| Formula | Theory | Remark | Conduction band offset (insulator relative to the semiconductor) [eV] |
|---|---|---|---|
| B2Ti2O7/single-layer MoTe2 | ML-r2SCAN with hybrid band edges | a learned potential made the glass; this method failed a lab check | 0.33 |
| Ca0.7Dy0.3O1.15/4H-SiC | ML-r2SCAN with hybrid band edges | a learned potential made the glass; this method failed a lab check; 4f levels left out | -0.58 |
| La0.5Si0.5O1.07N0.46/Ga2AsP | ML-r2SCAN with hybrid band edges | a learned potential made the glass; this method failed a lab check | 1.78 |
| Zr0.9Ca0.1O1.9/GaN | ML-r2SCAN with hybrid band edges | a learned potential made the glass; this method failed a lab check | 1.44 |
| amorphous Si0.8Ge0.2O2 on GaN | ML-r2SCAN with hybrid band edges | a learned potential made the glass; this method failed a lab check | 3.05 |
| Hf0.5Si0.5O1.71N0.19/Si | ML-r2SCAN with hybrid band edges | a learned potential made the glass; this method failed a lab check | 1.81 |
| TaO2.14N0.24/InP | ML-r2SCAN with hybrid band edges | a learned potential made the glass; this method failed a lab check | 1.66 |
| Ta0.8Pr0.2Se2.3/4H-SiC | ML-r2SCAN with hybrid band edges | a learned potential made the glass; this method failed a lab check; 4f levels left out | 0.32 |
| SnSrO3/Si | ML-r2SCAN with hybrid band edges | a learned potential made the glass; this method failed a lab check | -0.22 |
| Hf0.8Zr0.2O2/Si | ML-r2SCAN with hybrid band edges, after melting in r2SCAN | this method failed a lab check | 1.42 |
| Sc0.7In0.3O1.5/4H-SiC | ML-r2SCAN with hybrid band edges | a learned potential made the glass; this method failed a lab check | -0.57 |
| B0.7Sc0.3S1.29N0.14/Ge | ML-r2SCAN with hybrid band edges | a learned potential made the glass; this method failed a lab check | 2.26 |
| amorphous Y0.8Si0.2O1.37N0.15 on 4H-SiC | ML-r2SCAN with hybrid band edges | a learned potential made the glass; this method failed a lab check | 0.63 |
| Mg0.9Si0.1O1.1/GaN | ML-r2SCAN with hybrid band edges | a learned potential made the glass; this method failed a lab check | 1.38 |
| Al0.8Ca0.2O1.4/single-layer MoSe2 | ML-r2SCAN with hybrid band edges | a learned potential made the glass; this method failed a lab check | 2.29 |
| amorphous Hf0.6Al0.4O1.1N0.47 on 4H-SiC | ML-r2SCAN with hybrid band edges | a learned potential made the glass; this method failed a lab check | 0.41 |
| Zn0.6Zr0.4O0.85N0.37/4H-SiC | ML-r2SCAN with hybrid band edges | a learned potential made the glass; this method failed a lab check | -0.70 |
| amorphous Sn0.9Si0.1O2 on 4H-SiC | ML-r2SCAN with hybrid band edges | a learned potential made the glass; this method failed a lab check | -1.85 |
| Ga0.6Al0.4O1.5/GaAs | ML-r2SCAN with hybrid band edges | a learned potential made the glass; this method failed a lab check | 0.52 |
| amorphous Y0.6Ca0.4S1.3 on GaN | ML-r2SCAN with hybrid band edges | a learned potential made the glass; this method failed a lab check | 1.04 |
| amorphous Ta0.7Ge0.3O2.35 on 4H-SiC | ML-r2SCAN with hybrid band edges | a learned potential made the glass; this method failed a lab check | 0.60 |
| Y0.7Si0.3O1.65/4H-SiC | ML-r2SCAN with hybrid band edges | a learned potential made the glass; this method failed a lab check | 1.03 |
| amorphous Sc0.8Al0.2O1.5 on InP | ML-r2SCAN with hybrid band edges | a learned potential made the glass; this method failed a lab check | 2.71 |
| La0.7Er0.3O1.5/4H-SiC | ML-r2SCAN with hybrid band edges | a learned potential made the glass; this method failed a lab check; 4f levels left out | 0.01 |